crystal  symmetry  theory  static dielectric constant
CaCdF6Zn  P-31c, no. 163  ML-DFT (r2SCAN)  7.3